Neural-network predictions for real and hypothetical materials (not simulated directly).

We ran ML-r²SCAN on the (2-11) surface of Sr2Ti3V4Pb2O20 in P1 and found that its direction-averaged surface stress (tensile positive) is 0.48 N/m.

When ZrV2(110) surface in Cmcm is calculated with ML-r²SCAN, the direction-averaged surface stress (tensile positive) is 1.14 N/m.

We ran ML-r2SCAN+U on Mg2As2O7(10-1) surface in C2/m and found that its direction-averaged surface stress (tensile positive) is 1.46 N/m.

We ran ML-r²SCAN on NbCo3(110) surface in Fm-3m and found that its direction-averaged surface stress (tensile positive) is 2.16 N/m.